| Formula | Method | Remark | n-SBH [eV] |
|---|---|---|---|
| film of hexagonal Zr (0001) on hexagonal NaO (10-10) | ML-r2SCAN+rVV10 with HSE06 band edges | this method failed a lab check | 0.98 |